Within ML-r²SCAN, GeO4Ti [P3_121] is found to have an electronic dielectric constant of 3.0.
Al2BaPdSi [I4mm] was studied in ML-r²SCAN, where its predicted bandgap equals 0.0 eV.
Within ML-r2SCAN with HSE06's shift, non-crystalline Ge27As22Te51 (remark: a learned potential made the glass; this method failed a lab check) is found to have a predicted E_Tauc of 0.6 eV.
Within ML-r2SCAN+rVV10, the (211) surface of BaTiO3 [Pm-3m] is found to have a surface energy σ of 1.3 J/m².
non-crystalline Si0.72Ta0.28O1.478N0.441 was studied in an ML model of a learned potential, where its density ρ equals 3.9 g cm⁻³.
Al2BaH8 [P4/mnc] was studied in ML-r²SCAN, where its average electron effective mass equals 0.5 m₀.
Within ML-r2SCAN+U, the (01-12) surface of TlPO2 [R-3m] is found to have an ionization potential of 5.3 eV.
amorphous SiO2/HfO2 with an oxide layer of Sr was studied in ML-r²SCAN (remark: a learned potential made the glass; this method failed a lab check; the HfO2 is largely crystalline), where its Vth change equals -1.15 V.